Estimated by a model fitted to DFT

| crystal | functional | remark | work of separation [J/m²] |
|---|---|---|---|
| LaNi₂(110) (Fd3̄m) on top of Os(0001) (P6₃/mmc) | ML-predicted r2SCAN+rVV10 | - | 4 |
| P6/mmm TaB2(0001) on Pnma Ir2Si(010) | ML-predicted r2SCAN+rVV10 | - | 5.9 |
| P63/mmc Nb4AlC3(0001) on Pnna BiNbO4(010) | ML-predicted r2SCAN+rVV10 | this method failed a lab check: work of separation | 1.7 |
| P6/mmm ScB2(10-11) on Fm-3m Th(100) | ML-predicted r2SCAN+rVV10 | - | 2.6 |
| PdCoO₂(011̄5) (R3̄m) on top of MoO₂(100) (P4₂/mnm) | ML-predicted r2SCAN+rVV10 | - | 1.5 |
| ScPt₃(111) (Pm3̄m) on top of GaSe(0001) (P6̄m2) | ML-predicted r2SCAN+rVV10 | this method failed a lab check: work of separation | 1 |
| LiCl(100) (Fm3̄m) on top of SnF₄(001) (I4/mmm) | ML-predicted r2SCAN+rVV10 | - | 0.2 |
| Ir₂P(110) (Fm3̄m) on top of CoGe₂(111) (Cmce) | ML-predicted r2SCAN+rVV10 | - | 2.9 |